Approximate values: calculated results with some random noise added.

For migration of the Ag interstitial in SnO2 (tin oxide) (P42/mnm, rutile, doubly positive, unpaired electrons: 1), approximate r²SCAN gives the upper limit on E_mig for 3D diffusion as about 1.0 eV.
Note on In migration by the interstitial mechanism in AlN (P63mc, wurtzite, charge +3) (remark: r2SCAN's barrier changed by +0.38 eV from the smaller supercell to the larger, so it may not be converged in the cell's size; In r2SCAN a form with the displaced host atom further from the guest, or the host further rearranged, lies up to 0.3 eV below the lowest compact form): upper limit on E_mig for 3D diffusion with approximate r²SCAN is 2.41 eV.
What does approximate r²SCAN give for the activation barrier for migration along the (0 1 0) plane (upper bound) of V_Hf-mediated Y_Hf diffusion in HfO2 (hafnium oxide) (Pca21, polar orthorhombic, net charge -5) (remark: The r2SCAN search in the smaller supercell gave a path whose top lies 0.7 eV above this path's highest saddle in that same cell; The guest and the vacancy have formal charges of one sign, so they may repel, and be kept together only by the definition)? 2.23 eV.
Note on migration of the Mo interstitial in AlN (aluminum nitride) (P63mc, wurtzite, doubly positive, unpaired electrons: 2): upper limit on E_mig for 3D diffusion with approximate r²SCAN is about 2.5 eV.
System: migration of the Ti interstitial in SnO2 (tin oxide) (P42/mnm, rutile, net charge +4) (remark: The lowest form's or the saddle's largest moves, in the smaller cell and then in HSE06, add up to over 0.8 Å, so HSE06's value is less sure); functional: approximate r²SCAN; upper limit on E_mig for 3D diffusion: 2.2 eV.
For migration of the S interstitial in GeO2 (P42/mnm, rutile, doubly positive), the upper limit on E_mig for 3D diffusion at the approximate r²SCAN level of theory is 3.08 eV.
Approximate r²SCAN | migration of the Ca interstitial in HfO2 (hafnium oxide) (Pca21, polar orthorhombic, doubly positive) (remark: r2SCAN's barrier changed by +0.47 eV from the smaller supercell to the larger, so it may not be converged in the cell's size) | upper limit on E_mig for 3D diffusion | 2.95 eV
